ML estimates for possibly hypothetical materials (not simulated directly).

[ML-r²SCAN] silver niobate (space group P4/mbm): effective electron mass in the c direction = 0.35 m0
[ML-r2SCAN+U] Mg12Zn4S21O7 (space group C2): effective electron mass in the c direction = 1.02 m0
[ML-r²SCAN] RaGaIO6 (space group Cm): effective electron mass in the c direction = 0.51 m0
[ML-r²SCAN] Na2CaUS4 (space group I-4m2): effective electron mass in the c direction = 10.2 m0
[ML-r²SCAN] SmBiMo2O9 (space group Pnma): effective electron mass in the c direction = 2.58 m0
[ML-r2SCAN+rVV10] CsHBr2 (space group C2221): effective electron mass in the c direction = 0.42 m0
[ML-r2SCAN+rVV10] Cs2Rb2PdPbCl8 (space group I4mm): effective electron mass in the c direction = 2.47 m0
[ML-r2SCAN+rVV10] CsBiMnCl6 (space group P312): effective electron mass in the c direction = 2.33 m0
[ML-r²SCAN] Sr2TcO3Br (space group Cmcm): effective electron mass in the c direction = 3.9 m0
[ML-r²SCAN] CaBiF3 (space group R3m): effective electron mass in the c direction = 0.76 m0
[ML-r²SCAN] InSb3S6 (space group R3m): effective electron mass in the c direction = 1.18 m0
[ML-r²SCAN] Na3Sr9Mg2Ag4Bi3O22 (space group R-3c): effective electron mass in the c direction = 0.49 m0